# Properties predicted by machine learning for materials that may not exist

When Lu2CBi (P63/mmc, hexagonal) is calculated with ML-r2SCAN, the plasma energy is 4.57 eV. When Pd4Cu4Ga3Ta3Sc2 (P1, triclinic) is calculated with ML-r2SCAN, the plasma energy is 2.33 eV. We ran ML-r2SCAN on ZnSc10YSb6P (Cmc21, orthorhombic) and found that its plasma energy is 1.88 eV. We ran ML-r2SCAN on Au3Y4 (Pm-3m, cubic) and found that its plasma energy is 3.61 eV. When Ag3Ga4In4Y12 (C2/m, monoclinic) is calculated with ML-r2SCAN, the plasma energy is 1.64 eV. We ran ML-r2SCAN on RhTe4AgIn2 (R-3m, rhombohedral) and found that its plasma energy is 2.87 eV. We ran ML-r2SCAN on Tc2CuGa6Nb3Ca2 (Pmm2, orthorhombic) and found that its plasma energy is 2.58 eV. When Pb3CuLa5 (P63/mcm, hexagonal) is calculated with ML-r2SCAN, the plasma energy is 1.77 eV. We ran ML-r2SCAN on PtFeGa8Mg (P4/mmm, tetragonal) and found that its plasma energy is 4.31 eV. When MgCa14Ba (Amm2, orthorhombic) is calculated with ML-r2SCAN, the plasma energy is 2.15 eV. We ran ML-r2SCAN on Ca2ZrIr4Rb3 (P-4m2) and found that its plasma energy is 2.66 eV. We ran ML-r2SCAN on Sr3Y6Mg2Pt3 (P-6m2) and found that its plasma energy is 1.97 eV. When Ir6Bi3PaSr18 (Cmmm, orthorhombic) is calculated with ML-r2SCAN+rVV10, the plasma energy is 1.45 eV. We ran ML-r2SCAN on Dy6Al7 (R-3m) and found that its plasma energy is 2.79 eV. We ran ML-r2SCAN on Co2MnYB2 (P6/mmm, hexagonal) and found that its plasma energy is 3.43 eV. We ran ML-r2SCAN on MoNbTaSi6 (P2, monoclinic) and found that its plasma energy is 2.47 eV. When Ru2NbTi (Fm-3m, cubic) is calculated with ML-r2SCAN, the plasma energy is 4.67 eV. We ran ML-r2SCAN on Sn23Rh36Sc (R3, rhombohedral) and found that its plasma energy is 1.79 eV. We ran ML-r2SCAN on Ni8ScCa3 (P3m1, trigonal) and found that its plasma energy is 2.80 eV. When RhFeLaGe2 (I-4m2, tetragonal) is calculated with ML-r2SCAN, the plasma energy is 1.87 eV. When Fe2ScGe2 (I4/mmm, tetragonal) is calculated with ML-r2SCAN, the plasma energy is 3.96 eV. When Ta2Mn5GaFe3W (Ama2) is calculated with ML-r2SCAN, the plasma energy is 1.63 eV. When HfSbCuAl (P4mm, tetragonal) is calculated with ML-r2SCAN, the plasma energy is 4.60 eV. We ran ML-r2SCAN on Ga2RuCu (Fm-3m, cubic) and found that its plasma energy is 6.69 eV. When Hf3Si (Pm-3m) is calculated with ML-r2SCAN, the plasma energy is 4.47 eV. We ran ML-r2SCAN on Li3MgV4C16 (Immm) and found that its plasma energy is 3.12 eV. We ran ML-r2SCAN on Ga2Fe7Ca3 (R-3m, rhombohedral) and found that its plasma energy is 2.37 eV. We ran ML-r2SCAN on Al2MgSi2 (P-3m1, trigonal) and found that its plasma energy is 1.85 eV. When Zn4Sc3Ca (P4/mmm, tetragonal) is calculated with ML-r2SCAN, the plasma energy is 4.08 eV. We ran ML-r2SCAN on Ir2Gd7Se2 (Imm2, orthorhombic) and found that its plasma energy is 1.63 eV. We ran ML-r2SCAN on Bi7Nb (P4/mmm, tetragonal) and found that its plasma energy is 3.85 eV. When Ag4ZrY (P4/mmm, tetragonal) is calculated with ML-r2SCAN, the plasma energy is 3.06 eV.